* hexagonal Al₁₂Ni₁₅Ag₂Sn [#194]: ML-r2SCAN meta-GGA vibrational free energy (200 K) 26 meV/atom
* trigonal YLu₈TiN₁₀ [#164]: ML-r2SCAN meta-GGA vibrational free energy (200 K) 44 meV/atom
* PtTi3 [Pm-3m]: ML-r2SCAN meta-GGA vibrational free energy (200 K) 11 meV/atom
* orthorhombic SmS₃ [#18]: ML-r2SCAN+rVV10 vibrational free energy (200 K) 18 meV/atom
* rhombohedral scandium(III) hydride [#148]: ML-r2SCAN+rVV10 vibrational free energy (200 K) 157 meV/atom
* tetragonal CaGe₂As₂ [#105]: ML-r2SCAN+rVV10 vibrational free energy (200 K) 3 meV/atom
* rhombohedral sodium zirconium arsenate [#167]: ML-r2SCAN meta-GGA vibrational free energy (200 K) 59 meV/atom
* tetragonal AgScSe₂ [#122]: ML-r2SCAN meta-GGA vibrational free energy (200 K) -11 meV/atom
* trigonal CrInSe₂ [#156]: ML-r2SCAN meta-GGA vibrational free energy (200 K) -9 meV/atom
* monoclinic Ba₂Au(PO₄)₂ [#12]: ML-r2SCAN meta-GGA vibrational free energy (200 K) 64 meV/atom
* Sn6SbAs7 [Fd-3m]: ML-r2SCAN meta-GGA vibrational free energy (200 K) -12 meV/atom
* monoclinic Ga₄GeSb₂S [#4]: ML-r2SCAN+rVV10 vibrational free energy (200 K) 5 meV/atom
* trigonal Sc₆FeGe₂Se₁₄ [#143]: ML-r2SCAN meta-GGA vibrational free energy (200 K) 3 meV/atom
* monoclinic Sr₂CoRuO₆ [#12]: ML-r2SCAN+U vibrational free energy (200 K) 46 meV/atom
* cubic Mn₃ZnC [#221]: ML-r2SCAN meta-GGA vibrational free energy (200 K) 35 meV/atom
* MgVO3 [P-1]: ML-r2SCAN+U vibrational free energy (200 K) 70 meV/atom